At the ML-DFT-r2SCAN level, the (111) surface of C15 ErPt2 shows a work function Φ of 3.70 eV.
At the ML-DFT-r2SCAN level, the neutral Cu vacancy in Cu2Pd11 (space group I-43m) (copper-rich environment) shows an E_form of 1.26 eV.
At the ML-r2SCAN, with HSE06's ε∞ level, ordered K1.5Rb0.5Cr3O8 (space group P-3m1) shows a static relative permittivity of 7.5.
At the ML-r2SCAN+rVV10 level, the single-layer GeSe/TiC(100) interface shows a work of separation without relaxation of 0.90 J/m².
At the ML-DFT-r2SCAN level, the (010) surface of Sm3BAsAl4 (space group Imm2) shows a work function Φ of 3.84 eV.
According to ML-r2SCAN+U, Zn3Al3SbSi2O14 (space group P321) has a hole effective mass of 6.6 m_e.
According to ML-DFT-r2SCAN, a neutral Mg vacancy in Mg2VN2 (space group P-3m1) (Mg-rich) has an E_form of 1.18 eV.
At the ML-r2SCAN+rVV10 level, ordered Cd0.5Zn0.5As (space group P2_1/c) shows a formation energy of -0.15 eV per atom.
At the ML model of a dielectric-dependent hybrid + spin-orbit coupling level, the interface of BiGaO3 with Ca0.5Pb0.5Sn0.25Ti0.75O3, pseudomorphic on LaAlO3(001) (remark: this method failed a lab check) shows a VBO (BiGaO3 − Ca0.5Pb0.5Sn0.25Ti0.75O3) of -0.29 eV.
At the ML-r2SCAN+U level, Co3O2F4 (space group P-1) shows a formation energy of -1.82 eV per atom.
According to ML-PBEsol+U, Nb15Zn5Se16O24 (space group P-1) (remark: without LO-TO splitting) has a highest-frequency Γ mode without LO–TO splitting of 730 cm-1.
At the ML-DFT-r2SCAN level, LaIn4CuGe4 (space group P-6) shows a Drude plasma frequency of 2.63 eV.
According to ML-HSE06 on a learned potential's paths, migration of the Sb vacancy in Li5SbO5 (space group C2/m) (ion charge: 3, path: the easiest) has a migration barrier of 2.19 eV.
According to ML-r2SCAN with HSE06 band edges, a S self-interstitial in Al11S15N (space group P1) (remark: further charges may be stable) has an acceptor level (0/1-) above Ev of 2.38 eV.
At the ML-r2SCAN with HSE06 band edges level, the Si(100)–CaBi2 interface (remark: this method failed a lab check) shows an electron injection barrier of 0.33 eV.
At the ML-r2SCAN+rVV10 level, glassy In21.7Zr9.4Ta5.1O63.9 (remark: a learned potential made the glass) shows a formation energy of -2.53 eV per atom.